Rough figures, taken from calculations and perturbed at random.

Using approximate r2SCAN (VASP, relaxed), we find that the ΔE_seg (bulk reference) for Se substituting for Ge in plane 5 (site 3, 1 Ge and 3 Si neighbors) at the a-Ti₀.₃₃(Si,Ge)0.67/Si₀.₅Ge₀.₅ interface, sample 4 is about -0.3 eV.
Using approximate r2SCAN (VASP, relaxed, spin orbit: False), we find that the ΔE_seg (bulk reference) for In substituting for Si in plane 2 (site 1, 4 Si neighbors) at the a-Ti₀.₃₃Si₀.₆₇/Si interface, sample 2 is -0.53 eV.
The ΔE_seg (bulk reference) for substitutional As on Si site 5 (7 Ti and 1 Si neighbors) in the film of the amorphous Ti₀.₅₀Si₀.₅₀/Si contact (sample 4), according to approximate HSE06 (Ansatz, unrelaxed), is about -0.62 eV.
Q: What is the approximate r2SCAN (VASP, relaxed, k points: 6, spin orbit: False) ΔE_seg (bulk reference) for Sb substituting for Si in plane 5 (site 3, 4 Si neighbors) at the a-Ni₀.₅₀Si₀.₅₀/Si interface, sample 4? A: about -0.32 eV.
For the in-film Sb-on-Si substitution with 5 Ti and 2 Si neighbours at the a-Ti₀.₅₀Si₀.₅₀-on-Si contact (site 22, wide sample 6), we find the approximate HSE06 with spin–orbit coupling ΔE_seg (bulk reference) to be -0.62 eV.
Approximate HSE06 with spin–orbit coupling ΔE_seg (bulk reference) for substitutional Sn on Si site 3 (5 Ti and 2 Si neighbors) in the film of the amorphous Ti₀.₅₀Si₀.₅₀/Si contact (sample 23): about -0.31 eV.
With exchange and correlation described by approximate r2SCAN (VASP, relaxed, k points: 4), the ΔE_seg (bulk reference) for sample 7 of the Ga-doped amorphous Ti₀.₅₀(Si,Ge)0.50 contact on Si₀.₅Ge₀.₅ (dopant replacing Si at film site 11, next to 7 Ti and 2 Si) is -0.3 eV.
The approximate r2SCAN (Ansatz, on VASP's structure) data give the ΔE_seg (bulk reference) for substitutional As on Si site 7 (5 Ti and 3 Si neighbors) in the film of the amorphous Ti₀.₅₀Si₀.₅₀/Si contact (sample 11) as -0.43 eV.
Result for the As-doped a-Ti₀.₆₂(Si,Ge)0.38/Si₀.₅Ge₀.₅ interface (sample 2, dopant on Si site 4 of the film, next to 5 Ti, 1 Ge and 2 Si), approximate HSE06 with spin–orbit coupling level, ΔE_seg (bulk reference): -1.70 eV.
The approximate HSE06 with spin–orbit coupling result for the ΔE_seg (bulk reference) of As_Si at the a-Ti₀.₅₀Si₀.₅₀/Si contact (sample 14, plane 1, site 3, neighbours: 4 Ti, 2 Si) is about -0.67 eV.
The approximate HSE06 with spin–orbit coupling ΔE_seg (bulk reference) for substitutional S on Si site 13 (6 Ti and 1 Si neighbors) in the film of the amorphous Ti₀.₅₀Si₀.₅₀/Si contact (sample 8) is -3.0 eV.
For Sb_Si at the a-Co₀.₅₀Si₀.₅₀/Si contact (sample 2, plane 2, site 4, neighbours: 1 Co, 4 Si), the ΔE_seg (bulk reference) expected from approximate HSE06 (VASP, unrelaxed, spin: True, spin orbit: False) is about -1.21 eV.
Based on approximate r2SCAN (Ansatz, unrelaxed), the ΔE_seg (bulk reference) for P for Si in plane 3 (site 2, with 2 Ge and 2 Si as neighbours) at a contact of amorphous Ti0.50(Si,Ge)0.50 on Si0.5Ge0.5, sample 12 is estimated at about -0.6 eV.
